Machine-learning estimates, not calculations

| crystal | functional | remark | result |
|---|---|---|---|
| HoTe(100)/RuP2(101) junction | ML-predicted r2SCAN+rVV10 | this method failed a lab check: work of separation | ideal work of separation (W_sep) 1.95 J/m2 |
| P63/mmc NbSe2(0001) on Pbcn Mo2C(010) | ML-predicted r2SCAN+rVV10 | - | ideal work of separation (W_sep) 1.98 J/m2 |
| Mo2N(100)/RbAu(100) junction | ML-predicted r2SCAN+rVV10 | this method failed a lab check: work of separation | ideal work of separation (W_sep) 1.25 J/m2 |
| hexagonal C(0001)/Ru(10-11) junction | ML-predicted r2SCAN+rVV10 | - | ideal work of separation (W_sep) 0.55 J/m2 |
| TaB2(0001)/WC(11-20) junction | ML-predicted r2SCAN+rVV10 | - | ideal work of separation (W_sep) 5.23 J/m2 |
| Fm-3m Rb2PbCl6(110) on Fd-3m ZnAl2S4(110) | ML-predicted r2SCAN+rVV10 | - | ideal work of separation (W_sep) 0.64 J/m2 |
| Ti2AlC(0001)/TaAs2(20-1) junction | ML-predicted r2SCAN+rVV10 | - | ideal work of separation (W_sep) 4.35 J/m2 |
| Bi(0001)/VSi2(0001) stack | ML-predicted r2SCAN+rVV10 | this method has passed no lab check, and failed one on pairs that react | separation work 0.99 J/m2 |
| Ti(10-10)/ZrAl3(001) junction | ML-predicted r2SCAN+rVV10 | - | ideal work of separation (W_sep) 3.98 J/m2 |
| Dy(0001)/RbNdS2(10-11) junction | ML-predicted r2SCAN+rVV10 | this method failed a lab check: work of separation | ideal work of separation (W_sep) 1 J/m2 |
| Nb4N5(100)/CuAu(001) junction | ML-predicted r2SCAN+rVV10 | - | ideal work of separation (W_sep) 2.44 J/m2 |
| Ce(001)/TiO2-terminated BaTiO3(001) stack | ML-predicted r2SCAN+rVV10 | this method failed a lab check: a work of adhesion's change between two substrates | separation work 2.84 J/m2 |
| PtSb(10-10)/Sc2C(0001) junction | ML-predicted r2SCAN+rVV10 | - | ideal work of separation (W_sep) 2.73 J/m2 |
| CuTe(001)/InP(100) junction | ML-predicted r2SCAN+rVV10 | this method failed a lab check: work of separation | ideal work of separation (W_sep) 0.42 J/m2 |
| Cmce Ga(001) on Pnma NiGe(101) | ML-predicted r2SCAN+rVV10 | - | ideal work of separation (W_sep) 2.21 J/m2 |
| Co(0001) on Mg-ended MgB2(0001) (aluminium diboride structure) | ML-predicted r2SCAN+rVV10 | this method has passed no lab check, and failed one on pairs that react | separation work 3.17 J/m2 |